Estimates, from a fitted model

# ML-estimated refractive index; ML-estimated enthalpy of formation [eV/atom]; ML-estimated bulk modulus [GPa]; ML-estimated band gap [eV]; ML-estimated thermal conductivity [W m⁻¹ K⁻¹]
GeNb2S6: 3.31, -0.92, 48, 0.95, 2.9
Ho3Al5O12: 1.83, -3.67, 190, 6.52, 9
KSr2Y5O10: 1.90, -3.56, 110, 5.41, 2.0
Al0.68Ga0.32As (space group F-43m, #216): 3.05, -0.53, 74, 2.17, 21
BaSm2CdO5: 2.08, -3.07, 110, 3.91, 1.7
Zn0.8874Cd0.0986Te0.755Bi0.259: 3.22, -0.43, 47, 1.05, 1.7
K3YTe2O9: 1.75, -2.09, 78, 3.77, 2.4
CsPrTiO4: 2.04, -3.25, 74, 4.15, 1.2
Li6Zn3Al4O12 (space group P-1): 1.69, -2.68, 100, 5.66, 7.5
YCd4Fe3O10: 2.31, -1.84, 160, 2.11, 3.4
Na0.98Rb0.02F: 1.32, -2.98, 47, 10.91, 11
Zn0.986S0.1132Te0.6418Sb0.259: 3.01, -0.51, 55, 1.47, 2.5
Li3Ta3In2As4O22: 1.85, -2.17, 75, 4.09, 2.4
Eu2MgC2(H2O5)2: 1.76, -2.15, 73, 3.70, 3.1
K2Na7Sb3: 2.90, -0.55, 21, 1.12, 1.4
Y4C2S3: 2.82, -1.75, 90, 1.17, 7.7